TcAu$_2$Tl$_5$ intermetallic (#12) was studied in ML-r2SCAN, where its estimated energy gap equals 0.00 eV.

Within ML-HSE06 + SOC, the junction between AlAs$_{0.3125}$Sb$_{0.6875}$ and GaP$_{0.125}$Sb$_{0.875}$ (substrate: In$_{0.75}$Al$_{0.25}$As(001)) (remark: this method failed a lab check) is found to have a ΔE$_v$ (first layer relative to the second layer) of -0.55 eV.

Within ML-HSE06, Ba2YIn3HgSe8 (C2/c) is found to have an estimated energy gap of 1.94 eV.

Within ML-G0W0 with spin-orbit coupling, AgGeS7 (P2221) is found to have an estimated energy gap of 1.99 eV.

the a-Ti$_{0.8}$La$_{0.2}$O$_{1.9}$/InAlAs$_2$ interface was studied in ML-r2SCAN with hybrid band edges (remark: a learned potential made the glass; this method failed a lab check), where its conduction band offset (barrier for electrons) equals 0.66 eV.

Within ML-r2SCAN, the hafnium aluminum silicide Hf$_5$Al$_2$Si (#140) is found to have an ω$_p$ of 2.56 eV.

Within ML-r2SCAN, KUVO6 (Imma) is found to have a CBM effective mass of 13.7 m0.

Within an ML model of the study of a defect (r2SCAN, against HSE06's band edges), the Zn$_\text{Th}$ defect in cerium thorium oxide CeTh$_3$O$_8$ (#12) (remark: further charges may be stable) is found to have a defect formation enthalpy at mid-gap E$_F$ under the growth conditions most favourable to the defect of 2.64 eV.

Within ML-HSE06, CeCs<sub>2</sub>F<sub>4</sub>Br<sub>2</sub> (I4/mmm) is found to have an estimated energy gap of 3.16 eV.

Within an ML model of the study of adsorption in HSE06+D4 (starting from r2SCAN's structures), the (100) facet of Sr$_2$RuO$_4$ (distrontium ruthenate) (#139) is found to have a ΔE$_{ads}$(CO) at the HSE06-D4 level of -1.88 eV.

Within ML-r2SCAN+rVV10 with HSE06 band edges, monolayer ZrS2 on Td-MoTe2 (remark: this method failed a lab check) is found to have a Schottky barrier height for electrons of 0.27 eV.

crystalline RuW on amorphous HfO2 was studied in ML-r2SCAN (remark: a learned potential made the glass; this method failed a lab check), where its eWF equals 4.22 eV.

Within ML-r2SCAN, Rh3In (C2/m) is found to have a bulk elastic modulus of 214 GPa.

Within ML-r2SCAN, the (01$\bar{1}$2) facet of Sr$_3$Y$_2$Al$_7$ intermetallic (#166) is found to have a surface energy σ of 0.92 J/m2.

the holmium bismuth telluride HoBiTe$_3$ (#160) was studied in ML-r2SCAN, where its ΔH$_f$ equals -0.94 eV per atom.

a film of P$\bar{3}$m1 PtSe$_2$ (0001) on Ia$\bar{3}$ In$_2$O$_3$ (110) was studied in ML-r2SCAN+rVV10 with HSE06 band edges (remark: this method failed a lab check), where its Schottky barrier height for electrons equals 0.74 eV.

Within ML-HSE06, Cs$_4$(Ta$_2$)$_3$ intermetallic (#140) is found to have an estimated energy gap of 0.00 eV.

Li$_2$ZrMnTl$_2$Hg$_4$S$_{12}$ (#2) was studied in ML-r2SCAN+rVV10, where its bulk elastic modulus equals 34.4 GPa.

The Ge$_\text{Cu}$ defect in Cu$_2$GeS$_3$ (copper germanium sulfide) (#9) was studied in ML-HSE06 (remark: further charges may be stable), where its (0/+1) donor level above the valence band equals 1.12 eV.

ZrPd$_3$ on 6H-SiC (0001) was studied in ML-r2SCAN with HSE06 band edges (remark: this method failed a lab check), where its Schottky barrier height for electrons equals 1.35 eV.

the I4mm Pb$_2$ZrTiO$_6$ (110) [perovskite (100)]/Pbcn BiVO$_4$ (010) interface was studied in ML-r2SCAN+rVV10 with HSE06 band edges, where its ΔE$_v$ (film relative to the substrate) equals 1.32 eV.

Within ML-HSE06, the (0001) surface of Ni2O3 (R-3m) (from the bulk band edges) is found to have an ionization potential (IP) of 8.43 eV.

P vacancy in RuAsP (Pmn21) (in the growth that favours it most) was studied in ML-r2SCAN with HSE06 band edges (remark: further charges may be stable), where its formation energy with the Fermi level at midgap equals 2.67 eV.

Ca$_2$Ni$_3$Zn intermetallic (#194) was studied in ML-r2SCAN, where its G equals 38.4 GPa.

the junction between β-Al$_{0.75}$Ga$_{1.25}$O$_3$ and β-AlGaO$_3$ (substrate: β-AlIn$_{0.25}$Ga$_{0.75}$O$_3$($\bar{2}$01)) was studied in an ML model of a dielectric-dependent hybrid + SOC (remark: this method failed a lab check), where its ΔE$_v$ (first layer relative to the second layer) equals 0.07 eV.

LaZn4Cu8Pd2 (Pmma) was studied in ML-r2SCAN, where its ω$_p$ equals 4.55 eV.

Within ML-r2SCAN+rVV10, C2/c Bi2Se3O10(110) on Pnma SnSe(100) (remark: this method failed a lab check) is found to have a W$_{sep}$ of 0.25 J/m2.

Zn3Se2S (Imm2) was studied in ML-PBEsol, where its G equals 30.3 GPa.

a film of I4/mcm Ta$_2$Ni (211) on P4/nmm Ba$_2$OTe (001) was studied in ML-r2SCAN+rVV10 with HSE06 band edges (remark: this method failed a lab check), where its Schottky barrier height for electrons equals 0.08 eV.

Within ML-r2SCAN+rVV10 with HSE06 band edges, a film of P4/mmm MnAl (201) on F$\bar{4}$3m AlAs (110) (remark: this method failed a lab check) is found to have a Schottky barrier height for electrons of 0.75 eV.

Within ML-r2SCAN, the (10$\bar{1}$1) facet of Sb$_2$S$_3$ (antimony sulfide) (#166) is found to have an ionization potential (IP) of 5.40 eV.

Within ML-r2SCAN+rVV10 with HSE06 band edges, Al on Si's site in GeSiSe3 (C2/m) (remark: further charges may be stable) is found to have a (-1/0) acceptor level above the valence band of 0.16 eV.